The material of interest, Zr₃SiC₂, has an ML-estimated modulus of elasticity of 270 GPa.
At room temperature, Ca2.6Ni2Sn0.4 has an ML-estimated Young modulus of 68 gigapascals.
IIRC the ML-estimated Young's modulus of BaAl6Ni2C3N4 is around 231 GPa.
The ML-estimated Young's modulus of Si₄BH₁₀N₃ (P2₁/c) is 32.5 GPa.
For SiN0.0508C0.9661B0.015 [P63mc], the room-temperature ML-estimated modulus of elasticity is 400 gigapascals.